# Approximate values from a learned model for materials that may not exist (not simulated directly)

ML-r2SCAN+rVV10 predicts that non-crystalline Sb–Te–S (24 at.% Sb, 69 at.% Te and 7 at.% S) (remark: a learned potential made the glass) has a gravimetric density of 5.7 g/cm³.
ML-r2SCAN gives non-crystalline Al0.74Ca0.14Si0.12Ox (remark: a learned potential made the glass) a static dielectric constant ε_0 of 8.
ML-HSE06 + spin-orbit coupling gives In0.0625Al0.6875Ga0.25N/Al0.1875Ga0.8125N on GaN(10−10) (remark: this method failed a lab check) a valence-band offset (In0.0625Al0.6875Ga0.25N minus Al0.1875Ga0.8125N) of -0.3 eV.
ML-r2SCAN predicts that amorphous Se87Ta13 oxynitride with 28% N (remark: a learned potential made the glass) has a predicted bandgap energy with band tails included of 2.2 eV.
ML-r2SCAN predicts that the InAlP2(001)–HfB2 interface has an interfacial energy γ of 1.5 J/m2.
ML-r2SCAN+rVV10 predicts that AlAsS4 in P-42c has an effective mass (holes) of 1.6 mₑ.
ML-r2SCAN gives a dilute Ge dopant in face-centered cubic Pd a heat of solution ΔH_sol from the pure element of -1.4 eV.
ML-r2SCAN predicts that CoCuIn6 in Pmn2_1 has a ħω_p of 4.0 eV.
ML-r2SCAN+rVV10 with HSE06 band edges gives the cubic In2O3(110)/monoclinic CuNbO3(110) heterojunction a valence-band offset (In2O3 minus CuNbO3) of -1.9 eV.
ML-HSE06 gives Rb2SbBr5 in I4mm a predicted bandgap energy of 3.3 eV.
ML-r2SCAN with hybrid band edges gives SiGe covered by a-Sm0.6Al0.4O1.5 (remark: a learned potential made the glass; this method failed a lab check; 4f levels left out) a conduction-band offset (Sm0.6Al0.4O1.5 minus SiGe) of 2.2 eV.
ML-r2SCAN+rVV10 predicts that β-Mg2Si(110) on top of cuprite Cu2O(110) (remark: this method failed a lab check) has an interfacial work of separation of 2.3 J/m2.
ML-r2SCAN gives non-crystalline Si-Sc-Al-La-O-N (cation ratio Si:Sc:Al:La = 50:21:16:13, N/(N+O) = 0.21) (remark: a learned potential made the glass) a formation energy per atom of -2.8 eV per atom.
ML-r2SCAN predicts that Pt2Zr3Ge4 in P2_1/c has a shear modulus of elasticity of 62 GPa.
ML-r2SCAN+rVV10 predicts that the (210) surface of AgAlO2 in P4_12_12 has an E_surf of 1.5 J/m2.
ML-HSEsol predicts that Mg8AlPo6Se3 in P1 has a ΔE_f of -0.9 eV per atom.
ML-r2SCAN gives RhIrZnAl in F-43m a compression modulus of 226 GPa.
ML-r2SCAN with HSE06 band edges predicts that N_O in Ca6Si2O in P2_1/c (remark: further charges may be stable) has a (+/0) thermodynamic transition level above the valence band edge of 0.1 eV.
ML-PBEsol gives Pr2CuSb4 in Pnma a compression modulus of 67 GPa.
ML-r2SCAN+U+rVV10 gives AgMgVCl6 in P-31c an effective mass (holes) of 2.7 mₑ.
ML-r2SCAN+rVV10 with HSE06 band edges gives Fm-3m SrS(100) on P4mm BaTiO3(110) a valence-band offset (SrS minus BaTiO3) of 1.7 eV.
ML-r2SCAN predicts that a film of Y3Cd on a-HfO2, interfacial oxygen 4.5 nm⁻² (remark: a learned potential made the glass) has an unrelaxed W_sep of 3.9 J/m2.
ML-r2SCAN predicts that the (010) surface of Sc2W4Al3C3 i-MAX phase in C2/c has an E_surf of 2.2 J/m2.
ML-r2SCAN gives the (10-12) surface of SrRh2Si in P6_3/mmc a work function of 3.4 eV.
an ML model of a learned potential predicts that non-crystalline Si-Mg-O-N (cation ratio Si:Mg = 86:14, N/(N+O) = 0.32) has a specific mass of 2.6 g/cm³.
ML-HSE06 gives Ac3Zr2TlV4O20 in Pa-3 an optical permittivity ε_opt of 3.9.
ML-r2SCAN gives Sr5Si2N6 in C2/c an effective mass (holes) of 2.0 mₑ.
ML-r2SCAN predicts that Al2MoO6 in P321 has a total (electronic + ionic) dielectric constant of 25.
ML-r2SCAN predicts that Y4Sr3 in I4/mmm has a ħω_p of 1.9 eV.
ML-r2SCAN+rVV10 predicts that the (001) surface of MgCd2TeS2 in I-4m2 has an E_surf of 0.6 J/m2.
ML-r2SCAN gives v_Lu^0 in LaLuIr4 in F-43m (Lu-rich growth conditions) an E_f of 3.4 eV.
ML-r2SCAN with HSE06 band edges gives C on As's site in ZnAlAsS in R3m (remark: further charges may be stable) an acceptor ionization energy (0/-) of 0.1 eV.